Throughout this document, values are a machine-learned model's estimates of what the named functional would produce, not calculations or measurements. Some random noise has been added.

The surrogate r2SCAN+rVV10 result for the relaxed film-substrate work of separation of Ag (111) bonded to rock salt-structured TaN (001) with 2.8e14 S atoms per square centimetre in between (remark: this method has passed no lab check, and failed one on pairs that react) is about 1.4 J m⁻².
In surrogate r2SCAN+rVV10, the relaxed work of separation (cost per unit area of detaching the film, with the impurity on the more favourable face) associated with Y (0001) in contact with tetragonal zirconia-structured ZrO2 (001) across an interface containing Ti at 0.92 monolayer coverage (remark: this method failed a lab check: a work of adhesion's change between two substrates) is about 2.4 J m⁻².
Method: surrogate r2SCAN; property: relaxed work of separation (cost per unit area of detaching the film, with the impurity on the more favourable face); structure: Sn (100) on MoSi-terminated Mo3Si (001) with 8.4 S atoms per square nanometre where the two meet (remark: not checked against measurements); value: about 0.2 J m⁻².
With exchange and correlation described by surrogate r2SCAN+rVV10, the relaxed separation energy per unit area for VB (111) coated with Pd (111), with an amount of Al equivalent to 0.75 ML at the boundary (remark: this method has passed no lab check, and failed one on pairs that react) is 2.88 J m⁻².
